Surrogate-model predictions

Formula; Theory; Remark; Result
HfGe2(001) [Cmcm] on HgPo(110) [Fm-3m]; ML-predicted r²SCAN+rVV10; -; separation work 1.26 J/m^2
Im-3m Nb(100) on F-43m BAs(100); ML-predicted r²SCAN+rVV10; this method failed a lab check: work of separation; separation work 4.31 J/m^2
Fd-3m YPt2(100) on P-43m Cu3NbS4(100); ML-predicted r²SCAN+rVV10; this method failed a lab check: work of separation; separation work 2.03 J/m^2
HfSi2(010) [Cmcm] on GeTe(100) [Fm-3m]; ML-predicted r²SCAN+rVV10; this method failed a lab check: work of separation; separation work 1.89 J/m^2
Rh2P(110) [Fm-3m] on ZrTe(11-20) [P-6m2]; ML-predicted r²SCAN+rVV10; -; separation work 2.29 J/m^2
ThN(111) [Fm-3m] on Pd3S(111) [Cmcm]; ML-predicted r²SCAN+rVV10; -; separation work 4.36 J/m^2
Fm-3m Al(110) on Cmcm NiB(010); ML-predicted r²SCAN+rVV10; -; separation work 2.73 J/m^2
Y2BiO2(103) [I4/mmm] on Rh2S3(001) [Pbcn]; ML-predicted r²SCAN+rVV10; this method failed a lab check: work of separation; separation work 1.6 J/m^2
BaZrO3(100) [Pm-3m] on KSmS2(0001) [R-3m]; ML-predicted r²SCAN+rVV10; -; separation work 0.59 J/m^2
Mo(110) on top of antifluorite-structured Li2O(111); ML-predicted r²SCAN+rVV10; this method failed a lab check: a work of adhesion's change between two substrates; ideal work of separation (W_sep) 0.81 J/m^2
P63/mmc ScTe(10-11) on Fm-3m VN(100); ML-predicted r²SCAN+rVV10; -; separation work 1.46 J/m^2
Zr5Si3(0001) [P63/mcm] on NbAu2(10-10) [P6/mmm]; ML-predicted r²SCAN+rVV10; -; separation work 3.86 J/m^2